# Approximate values from a learned model for materials that may not exist (not calculations)

hexagonal ZnSrGe in P6₃/mmc, paired Zn-on-Ge and Ge-on-Zn antisites, charge: 0
functional: ML-DFT-r2SCAN
site-exchange energy for two neighboring atoms: 1.01 eV

cubic RuCr₈S₈ in Fm3̄m, paired Cr-on-Ru and Ru-on-Cr antisites, charge: 0
functional: ML-DFT-r2SCAN
site-exchange energy for two neighboring atoms: 0.88 eV